Crystal	Space group	System	Functional	Remark	Result
Al13HgO13Os	#15	-	ML-r2SCAN	-	vibrational free energy (298 K) 64 meV/atom
Al12MgSr4	#229	-	ML-r2SCAN	-	net moment 0.000 μB per atom
Ag2ZnIn2S5	I-42d	at 300 K	ML-r2SCAN	-	frequency below which heat is carried (50%) 33.6 cm-1
C2Si9Ti8	#8	-	ML-r2SCAN	-	interband ε2 (1.25 eV) 26.2
Nb5P3	Pnma	-	ML-r2SCAN	-	interband ε2 (0.75 eV) 64
P-3m1 SrMg2N2(0001) on Fd-3m MgAl2O4(111)	-	-	ML-r2SCAN+rVV10 with HSE06 band edges	-	conduction offset (film less substrate) -0.92 eV
Y2ZrTiAg2S8	Amm2	-	ML-r2SCAN shifted to the HSE06 gap	-	refractive index at long wavelengths 2.82
CaGe2O8Sc2	#62	-	ML-r2SCAN with spin–orbit coupling	-	r2SCAN gap with the coupling 4.65 eV
NbN(001) (rock salt structure)–Sb(0001) interface	-	-	ML-r2SCAN+rVV10	-	spacing 2.77 Å
AgO12Sb3Ti2	#167	-	ML-HSE06	-	birefringence 0.058
Ge2O8RuTc	#100	-	ML-r2SCAN+U	-	net moment 0.000 μB per atom
Br48Gd7K16LaTl8	#139	-	ML-r2SCAN+rVV10 shifted to the HSE06 gap	-	onset of direct absorption at 10 per μm 5.04 eV
Cu3Ir3NRuTe16	#148	-	ML-r2SCAN+rVV10	-	states at Fermi level 0.413 per eV per atom
NiFe2(PO4)2	P21/c	-	ML-r2SCAN+U shifted to the HSE06 gap	-	refractive index at 589 nm (along c) 1.78
Au3BZr2	#21	-	ML-r2SCAN	-	formation energy with spin-orbit coupling -0.59 eV/atom
Al12In7Ag5Bi6	Fmmm	-	ML-r2SCAN	-	hydrostatic bulk modulus 55 GPa
AlO6Rb3Sb2	#164	-	ML-r2SCAN	-	density 4.62 g/cm³
Br9Cd2Cs4Rb	#164	-	ML-HSE06	-	predicted least direct gap 4.05 eV
LuAgS2	P212121	-	ML-r2SCAN with spin–orbit coupling	-	conduction spin splitting 0.8 meV
SrOs2	P63/mmc	-	ML-r2SCAN	-	lowest plasma frequency 3.74 eV
Au12GaIn3Ti2	#129	-	ML-r2SCAN	-	formation energy with spin-orbit coupling -0.24 eV/atom
In2S4Sr	#70	tin at the indium position (Sn_{In}), in the growth that favours it most	ML-r2SCAN+rVV10 with HSE06 band edges	further charges may be stable	formation energy with Fermi level at valence band top (charge -1) 3.29 eV
Cu2La2Pd	#38	-	ML-r2SCAN	-	absorption of a small sphere in water (400 to 700 nm) 21.9 μm²/μm³
La2AuO4	I4/mmm	-	ML-r2SCAN	-	rms Fermi velocity 9.6 ×10⁵ m/s